Approximate values: calculated results with some random noise added.

Our approximate hybrid DFT (HSE06) estimate of the binding energy (neutral defects, energy released on pairing) for a Bi_Si-Ga_Si pair in diamond cubic silicon is about 1.6 eV.
For the binding energy (Fermi energy at the conduction band edge, energy released on pairing) of B on C's site next to interstitial C in C (Fd-3m), approximate hybrid DFT (HSE06) yields -0.47 eV.
Estimated energy barrier for three-dimensional migration for H migration by the interstitial mechanism in Al2O3 (R-3c, corundum, charge -1) (approximate hybrid DFT (HSE06)): about 1.44 eV.
The entry for C-vacancy-assisted migration of C-site O in 4H-silicon carbide (#186, neutral) records the approximate hybrid DFT (HSE06) energy of the highest saddle point for an impurity jump as about 3.0 eV.
Evaluating the energy barrier for three-dimensional migration for Ga migration by the interstitial mechanism in CaF2 (Fm-3m, fluorite-type, charge +3) (remark: r2SCAN's barrier changed by -0.60 eV from the smaller supercell to the larger, so it may not be converged in the cell's size) with approximate DFT (r2SCAN) gives 1.9 eV.
The table lists the approximate DFT (r2SCAN) (+/−) thermodynamic transition level above the valence band edge for a Ge_Si-H_i pair in alpha-quartz silica as about 4.01 eV.
Next is a (11-22) grain boundary in Ru with O in hole 1 and its roomy atom taken out and its tight atom taken out, where approximate DFT (r2SCAN) puts the energy of segregation per defect at about -1.3 eV.
For a P_Si-H_i pair in hafnium silicate (HfSiO4) (#141), the (0/2−) thermodynamic transition level above the valence band edge expected from approximate hybrid DFT (HSE06) is 5.8 eV.
The entry for Br as an interstitial at the interface of Si0.75Ge0.25 on Si(110) (1.19×10¹⁴ per cm²) (remark: another sort of site lies lower; the alloy is an ordered stand-in) records the approximate DFT (r2SCAN) E(Ge site, 1st atomic layer of Si0.75Ge0.25) − E(main interface site) as about -0.31 eV.
With the approximate hybrid DFT (HSE06) functional, the binding energy (Mg_Al (q = -1) + N_O (q = +2) -> (Mg_Al–N_O) (q = +1), energy released on pairing) for Mg on Al's site next to N on O's site in θ-Al2O3 (C2/m) works out to 1.45 eV.
